Estimated by a model fitted to DFT

{"formula": "La(111)/CaMoO4(112) interface", "xc": "ML-predicted r2SCAN+rVV10", "remark": "this method failed a lab check: a work of adhesion's change between two substrates", "work of separation [J/m²]": 1.7}
{"formula": "hexagonal Mg(0001)/cubic Yb(100)", "xc": "ML-predicted r2SCAN+rVV10", "work of separation [J/m²]": 1.4}
{"formula": "cubic ScPt3(110)/monoclinic TiO(201)", "xc": "ML-predicted r2SCAN+rVV10", "work of separation [J/m²]": 3.7}
{"formula": "AlB2-type YbSi2(11-21)/tetragonal TiAl(110)", "xc": "ML-predicted r2SCAN+rVV10", "work of separation [J/m²]": 2.7}
{"formula": "hexagonal V2AlC(10-10)/fcc Cu(110)", "xc": "ML-predicted r2SCAN+rVV10", "work of separation [J/m²]": 2.3}
{"formula": "cubic NbO(100)/tetragonal Pb2ZrTiO6(110) [perovskite (100)]", "xc": "ML-predicted r2SCAN+rVV10", "remark": "this method failed a lab check: work of separation", "work of separation [J/m²]": 3.6}
{"formula": "P4/mmm NbIr(101) on R-3c GaF3(0001)", "xc": "ML-predicted r2SCAN+rVV10", "remark": "this method failed a lab check: work of separation", "work of separation [J/m²]": 2.2}
{"formula": "Fm-3m CoSi2(111) on Pbcn W2C(111)", "xc": "ML-predicted r2SCAN+rVV10", "work of separation [J/m²]": 4.1}
{"formula": "tetragonal V8N(110)/cubic LaPb3(110)", "xc": "ML-predicted r2SCAN+rVV10", "work of separation [J/m²]": 2.5}
{"formula": "D03-ordered Fe3Al(100)/orthorhombic CaSnO3(010)", "xc": "ML-predicted r2SCAN+rVV10", "remark": "this method failed a lab check: work of separation", "work of separation [J/m²]": 2.7}
{"formula": "I-4 Zr3Te(100) on I4/mcm W2B(001)", "xc": "ML-predicted r2SCAN+rVV10", "work of separation [J/m²]": 3.8}
{"formula": "hexagonal Nd(0001)/TiAl3-type NbGa3(112)", "xc": "ML-predicted r2SCAN+rVV10", "work of separation [J/m²]": 2.7}
{"formula": "P63/mmc Hf(0001) on R-3 ZnSnF6(01-12)", "xc": "ML-predicted r2SCAN+rVV10", "remark": "this method failed a lab check: work of separation", "work of separation [J/m²]": 4}
{"formula": "tetragonal Hf3Ge(100)/face-centered cubic Pd(100)", "xc": "ML-predicted r2SCAN+rVV10", "work of separation [J/m²]": 5.2}
{"formula": "tetragonal NbRu(111)/orthorhombic Pd3Te2(010)", "xc": "ML-predicted r2SCAN+rVV10", "work of separation [J/m²]": 3.4}
{"formula": "B2 TbZn(100)/monoclinic TaTe2(20-1)", "xc": "ML-predicted r2SCAN+rVV10", "work of separation [J/m²]": 2}